Neural-network predictions:

formula	space group	system	theory	remark	result
SnCdGeS4(112) surface	I-4	-	ML-r2SCAN+rVV10	-	specific surface energy 0.41 J/m2
MoSe2(0001) [P63/mmc] covered by Ga2Se3(010) [Cc], lattice match 2	-	-	ML-r2SCAN+rVV10 with HSE06 band edges	-	valence band discontinuity ΔEv (positive if higher in Ga2Se3) -0.33 eV
Li2Ca6Mg3ZrS12	Cm	-	ML-evGW0	-	predicted band gap 3.69 eV
Ti2GaC(0001) [P63/mmc] deposited on Nb2O5(100) [C2/c]	-	-	ML-r2SCAN+rVV10 with HSE06 band edges	this method failed a lab check	n-type SBH 0.34 eV
BiCr/a-ZrO2 interface	-	-	ML-r2SCAN	a learned potential made the glass	work per unit area to separate the interface without relaxation 0.36 J/m2
Fe2RhAl	I4mm	neutral Fe vacancy defect, iron chemical potential at its upper limit	ML-r2SCAN	-	defect formation enthalpy ΔHf 1.02 eV
Er2UO6	P321	-	ML-r2SCAN	-	shear modulus G 57 GPa
largely disordered AlZr on amorphous ZrO2 with 2 O/nm² between them	-	-	ML-r2SCAN	a learned potential made the glass; this method failed a lab check	Φm,eff 3.62 eV